Approximate values from a learned model for known or invented materials (not simulated directly).

When R-3c Al2O3(0001) covered by P63/mmc Zn(0001) is calculated with ML-r²SCAN+rVV10 with HSE06 band edges (remark: this method failed a lab check), the Schottky barrier Φn is 4.49 eV.

We ran ML-r²SCAN+rVV10 with HSE06 band edges on Cmc21 SrBi2Ta2O9(110) covered by P63/mmc Mg(0001) (remark: this method failed a lab check) and found that its Schottky barrier Φn is 0.00 eV.

When I41/a SrWO4(112) covered by P63/mmc Co(10-11) is calculated with ML-r²SCAN+rVV10 with HSE06 band edges (remark: this method failed a lab check), the Schottky barrier Φn is 1.47 eV.

We ran ML-r²SCAN+rVV10 with HSE06 band edges on C2/m As2Te3(001) covered by P63/m Ti3Se4(10-10) (remark: this method failed a lab check) and found that its Schottky barrier Φn is 0.17 eV.